Estimates for ideal, clean interfaces

hexagonal LaCu2 (10-11)/monoclinic Pd7Se2 (001) stack by estimated r2SCAN+rVV10 -> work per unit area to separate the interface into two free surfaces 2.99 J/m2
Fm-3m DyH2(111) on Fm-3m Rh(111) by estimated r2SCAN+rVV10 -> work per unit area to separate the interface into two free surfaces 3.33 J/m2
titanium disilicide (001) (Cmcm)/monoclinic hafnium oxide (10-1) stack by estimated r2SCAN+rVV10 (remark: this method failed a lab check: work of separation) -> work per unit area to separate the interface into two free surfaces 1.34 J/m2
tetragonal palladium sulfide (001)/pyrite-type ruthenium ditelluride (100) stack by estimated r2SCAN+rVV10 -> work per unit area to separate the interface into two free surfaces 0.96 J/m2
Fm-3m TbTe(100) on P6/mmm NdGa2(0001) by estimated r2SCAN+rVV10 -> work per unit area to separate the interface into two free surfaces 1.63 J/m2
bcc niobium (110)/cubic MgPd (110) stack by estimated r2SCAN+rVV10 -> work per unit area to separate the interface into two free surfaces 2.94 J/m2
I4/mmm Y2BiO2(101) on P63/mmc Pm(0001) by estimated r2SCAN+rVV10 -> work per unit area to separate the interface into two free surfaces 1.74 J/m2
cubic ScPd3 (111)/bcc niobium (111) stack by estimated r2SCAN+rVV10 -> work per unit area to separate the interface into two free surfaces 3.71 J/m2
I4/mmm SnF4(001) on Fm-3m CsF(110) by estimated r2SCAN+rVV10 -> work per unit area to separate the interface into two free surfaces 0.26 J/m2
L10 NbIr (100)/fcc actinium (111) stack by estimated r2SCAN+rVV10 -> work per unit area to separate the interface into two free surfaces 3.69 J/m2
cubic iron (110)/tetragonal Cu2ZnSiTe4 (110) stack by estimated r2SCAN+rVV10 (remark: this method failed a lab check: work of separation) -> work per unit area to separate the interface into two free surfaces 1.21 J/m2
monoclinic Ni3Sn4 (001)/cubic lead selenide (100) stack by estimated r2SCAN+rVV10 (remark: this method failed a lab check: work of separation) -> work per unit area to separate the interface into two free surfaces 0.88 J/m2
tetragonal strontium orthotitanate (001)/cubic zinc aluminate (100) stack by estimated r2SCAN+rVV10 -> work per unit area to separate the interface into two free surfaces 2.04 J/m2
R-3m Sb(0001) on P63/mmc AuSn(0001) by estimated r2SCAN+rVV10 -> work per unit area to separate the interface into two free surfaces 1.22 J/m2
rhombohedral RbLaO2 (10-14)/cubic boron nitride (110) stack by estimated r2SCAN+rVV10 -> work per unit area to separate the interface into two free surfaces 0.73 J/m2
P63mc GaN(11-20) on Pnma Ca2Sn(001) by estimated r2SCAN+rVV10 -> work per unit area to separate the interface into two free surfaces 1.45 J/m2
body-centered tetragonal indium (001)/cubic zirconium dodecaboride (100) stack by estimated r2SCAN+rVV10 -> work per unit area to separate the interface into two free surfaces 2.02 J/m2
cubic MgAg (100)/NaCl-type erbium arsenide (100) stack by estimated r2SCAN+rVV10 -> work per unit area to separate the interface into two free surfaces 1.31 J/m2
hexagonal palladium silicide (0001)/cubic lanthanum monotelluride (100) stack by estimated r2SCAN+rVV10 -> work per unit area to separate the interface into two free surfaces 1.84 J/m2
cubic LaPd3 (110)/monoclinic titanium trisulfide (001) stack by estimated r2SCAN+rVV10 (remark: this method failed a lab check: work of separation) -> work per unit area to separate the interface into two free surfaces 1.69 J/m2
cubic scandium antimonide (100)/anti-ThCr2Si2-type La2BiO2 (101) stack by estimated r2SCAN+rVV10 -> work per unit area to separate the interface into two free surfaces 0.86 J/m2
fcc gold (100)/cubic scandium trialuminide (111) stack by estimated r2SCAN+rVV10 -> work per unit area to separate the interface into two free surfaces 3.12 J/m2
tetragonal titanium aluminide (101)/cubic zinc sulfide (110) stack by estimated r2SCAN+rVV10 (remark: this method failed a lab check: work of separation) -> work per unit area to separate the interface into two free surfaces 1.56 J/m2
cubic TiPtSn (110)/tetragonal germanium dioxide (110) stack by estimated r2SCAN+rVV10 -> work per unit area to separate the interface into two free surfaces 1.88 J/m2
trigonal titanium disulfide (0001)/cubic sodium bromide (100) stack by estimated r2SCAN+rVV10 -> work per unit area to separate the interface into two free surfaces 0.24 J/m2
bcc lithium (110)/orthorhombic barium zinc fluoride (010) stack by estimated r2SCAN+rVV10 (remark: this method failed a lab check: work of separation) -> work per unit area to separate the interface into two free surfaces 0.76 J/m2
hexagonal magnesium diboride (10-11)/cubic niobium-tin (110) stack by estimated r2SCAN+rVV10 -> work per unit area to separate the interface into two free surfaces 3.98 J/m2
orthorhombic rhodium(III) oxide (001)/cubic lithium chloride (100) stack by estimated r2SCAN+rVV10 -> work per unit area to separate the interface into two free surfaces 0.8 J/m2
hexagonal cobalt (10-11)/cubic ZrRu (111) stack by estimated r2SCAN+rVV10 -> work per unit area to separate the interface into two free surfaces 4 J/m2
calcium (111) deposited on Y-terminated yttrium diboride (11−21) by estimated r2SCAN+rVV10 (remark: this method has passed no lab check, and failed one on pairs that react) -> reversible work per unit area to separate the interface into two free surfaces 1.29 J/m2
Pt(001) on B-ended NbB2(0001) (aluminium diboride structure) by estimated r2SCAN+rVV10 (remark: this method has passed no lab check, and failed one on pairs that react) -> reversible work per unit area to separate the interface into two free surfaces 4.66 J/m2
Fm-3m NiSi2(110) on Fd-3m LuIr2(100) by estimated r2SCAN+rVV10 -> work per unit area to separate the interface into two free surfaces 3.52 J/m2